Predictions of a model fitted to DFT for known or invented materials (not first-principles results)

compound	symmetry	theory	remark	estimated lowest direct bandgap [eV]
Ni₃Mn₆Mg₄Ca₈O₂₁	P1̄	ML-r2SCAN+U	-	2.47
HfMgCl₆	P4̄2m	ML-HSE06	-	5.34
C3H15Cl3SnNO3P	P21	ML-HSE06	-	5.04
Fr2RbBiCl6	Fm-3m	ML-HSE06	-	5.01
AlLaSrGeTe₂	R3̄m	ML-r2SCAN+rVV10	-	0.62
PaTeBr₃	C2/m	ML-HSE06	-	1.76
Li₂K₂SiO₄	P1̄	ML-r²SCAN	-	5.05
Ti₅MgSr₃O₁₄	P321	ML-HSE06	-	4.76
AgNaBrCl	Pbca	ML-r2SCAN+rVV10	-	2.72
GaSbSi	P2₁/c	ML-r²SCAN	-	0.63
Ta₂Dy₉Ca₃O₁₆	Cm	ML-HSE06	4f levels left out	1.14
CsAsTe₃	P2₁/c	ML-HSE06	-	1.16
O28H26N4NiS4	P-1	ML-r2SCAN+rVV10	-	3.50
LiSrAgGeS4	I-4	ML-HSE06	-	2.61
MoInK₂F₆	Pmmn	ML-r2SCAN+U	-	3.46
PuFeCdO₆	R3̄m	ML-r2SCAN+U	-	1.52
ordered CsHf₀.₅Ti₀.₅AgO₃	P2₁2₁2₁	ML-r2SCAN+rVV10	-	2.90
CoBe₂CsF₈	R3̄m	ML-HSE06	-	4.35
ZrScCoO₅	P2₁/c	ML-HSE06	-	3.39
PuBiCs₂Se₄	P2/m	ML-r2SCAN+rVV10	-	0.88
Co₃Mn₃Rb₇Cl₁₉	P2₁/m	ML-r2SCAN+U	-	2.98
BaSrPO₄Cl	P2₁2₁2₁	ML-r²SCAN	-	6.05
LiTlNbCl6	P-31c	ML-HSE06	-	1.68
Zn₂La₂PAsO₂	P4mm	ML-HSE06	-	1.30
YLi₃Cl₆	P6₃/mcm	ML-HSE06	-	6.30
P₂₃H₄₅N₃O₃	P1	ML-HSE06	-	2.33
NaZn3(CO3)4	C2	ML-HSE06	-	0.89
AgZnMn₂Cl₇	R3̄m	ML-r2SCAN+rVV10	-	3.14
RbTi6(CN2)2F21	C2	ML-r2SCANh	-	3.81
C₆H₁₆Br₂O₁₀Te₂V₂	P1̄	ML-r2SCAN+rVV10	-	3.10
B₈H₁₁N₅	P1̄	ML-HSE06	-	5.16
Rb₄AsF₃	P2₁	ML-HSE06	-	1.66